A fitted model's guesses for possibly hypothetical materials (not calculations):

Compound & Theory & Remark & Ideal work of separation [J/m2] \\
\hline
Pm-3m LaMg(110) on Fm-3m YSe(100) & ML-r2SCAN+rVV10 & this method failed a lab check & 1.18 \\
cubic Mo3Ga (110)/SiC (110) (F-43m) & ML-r2SCAN+rVV10 & this method failed a lab check & 4.35 \\
scheelite-type CaZnF4 (112)/antifluorite Na2O (110) & ML-r2SCAN+rVV10 & this method failed a lab check & 1.40 \\
tetragonal Tb2O2Te (103)/tetragonal CuGaSe2 (101), fit 2 & ML-r2SCAN+rVV10 & this method failed a lab check & 0.72 \\
Fm-3m Rb2O(100) on R-3m Ge4As2Te7(0001) & ML-r2SCAN+rVV10 & this method failed a lab check & 0.40 \\
Fm-3m LaN(100) on Pm-3m BaSnO3(110) & ML-r2SCAN+rVV10 & this method failed a lab check & 1.05 \\
rhombohedral KNdS2 (10-14)/trigonal BaMg2P2 (10-11) & ML-r2SCAN+rVV10 & this method failed a lab check & 0.77 \\
cubic TiN (100)/cubic Si (100), fit 3 & ML-r2SCAN+rVV10 & this method failed a lab check & 1.40 \\
monoclinic ZrS3 (001)/cuprite Cu2O (110) & ML-r2SCAN+rVV10 & this method failed a lab check & 0.81 \\
tetragonal CuAu (110)/hexagonal MoSe2 (0001) & ML-r2SCAN+rVV10 & this method failed a lab check & 0.82 \\
TaN (10-11) (P-62m)/t-ZrO2 (001) & ML-r2SCAN+rVV10 & this method failed a lab check & 2.20 \\
hexagonal NiAs (10-10)/rhombohedral Sb (0001), fit 2 & ML-r2SCAN+rVV10 & this method failed a lab check & 0.55 \\